A fitted model's guesses for possibly hypothetical materials.

When monoclinic BaMnWO$_{6}$ (C2) is calculated with ML-r2SCAN and HSE06, the static permittivity is 16.3.
We ran ML-r2SCAN and r2SCAN+rVV10 on cubic CaCr$_{2}$Se$_{4}$ (Fd$\bar{3}$m) and found that its static permittivity is 11.4.
When an antimony self-interstitial (Sb$_\text{i}$) in triclinic InSbS$_{5}$ (P$\bar{1}$) is calculated with ML-DFT-HSE06 (remark: further charges may be stable), the transition level above valence band (0/-1) is 1.30 eV.
When Ti on Ta's site in BaTaF7 (Pa-3) is calculated with ML-DD-RSH-CAM (remark: further charges may be stable), the transition level above valence band (0/-1) is 4.41 eV.
We ran ML-DFT-HSE06 on a-SiTiON (18.9 at.% Si, 15.5 at.% Ti, 59 at.% O and 6.6 at.% N) (remark: a learned potential made the glass) and found that its predicted gap with tail states is 3.56 eV.
When tetragonal In$_{8}$AlAs$_{9}$(001) (I$\bar{4}$m2) is calculated with ML-r2SCAN+rVV10, the ionization potential is 5.01 eV.
We ran ML-r2SCAN+U on FeGaAl2O6 (R3) and found that its shear modulus is 122 GPa.
We ran ML-HSE06+SOC on the interface of In$_{0.3125}$Ga$_{0.6875}$As$_{0.375}$Sb$_{0.625}$ with Al$_{0.125}$Ga$_{0.875}$As$_{0.25}$Sb$_{0.75}$, strained to GaSb (001) (remark: this method failed a lab check) and found that its hole barrier from the first layer into the second is -0.04 eV.
When Ni3Pd3S8 (R-3m) is calculated with ML-DFT-r2SCAN, the plasma frequency is 2.74 eV.
We ran ML-DFT-r2SCAN on amorphous silicon potassium aluminum oxide (Si$_{0.48}$K$_{0.45}$Al$_{0.07}$O$_{1.29}$) (remark: a learned potential made the glass) and found that its static dielectric constant is 6.30.
When GdI2 (P-3m1) is calculated with ML-r2SCAN+rVV10, the hole mass is 1.74 m_e.
When the (310) surface of TiGaO3 (Pna21) is calculated with ML-r2SCAN+rVV10, the surface energy is 1.23 J/m².